Machine-learning estimates (not first-principles results)

With ML-r²SCAN+rVV10, we obtain for MgNBr (space group R-3m) (at 300 K) a κ_lat without phonon-isotope scattering of 9.9 W/m·K.
Calculations on the point defect Ag_Sc in N6ScY5 (space group #12) with ML-HSE06 (remark: further charges may be stable) yield a (0/-1) level relative to the valence band maximum of 0.22 eV.
With ML-r²SCAN with HSE06 band edges, we obtain for the point defect S_C in C3Ga5N (space group #194) (remark: further charges may be stable) a (+1/0) level relative to the valence band maximum of 1.56 eV.
With ML-r²SCAN+rVV10, we obtain for F-43m InSb(110) on C2/c PrNbO4(010) (remark: this method failed a lab check) a work of separation of 0.34 J m⁻².
Calculations on a dilute Ga solute in fcc copper with ML-r²SCAN yield an enthalpy of solution from the pure element of -0.45 eV.
With ML-r²SCAN+rVV10, we obtain for MgKPO3·6H2O (space group #146) a me* of 0.52 m_0.
Calculations on Al3Te6Y (space group #6) with ML-r²SCAN yield a shear modulus of 12.2 GPa.
Calculations on the C40 TaGe2 (10-10)/orthorhombic SrSi6N8 (100) interface with ML-r²SCAN+rVV10 with HSE06 band edges (remark: this method failed a lab check) yield an electron Schottky barrier of 1.80 eV.
Calculations on Fe3Ge5Li3U (space group #216) with ML-r²SCAN yield an estimated electronic band gap of 0.00 eV.
With ML-r²SCAN, we obtain for Ag2CuPt3Sc3 (space group #189) an estimated electronic band gap of 0.00 eV.
Calculations on AgCsFe2I8 (space group #12) with ML-r²SCAN+U+rVV10 yield an estimated electronic band gap of 1.14 eV.
With ML-HSE06 + SOC, we obtain for the In0.25Ga0.75As0.625Sb0.375/MgSeTe (Te content 31.25%) heterojunction, coherently strained to (110)-oriented GaSb (remark: this method failed a lab check) a VBO (first layer − the second layer) of 1.62 eV.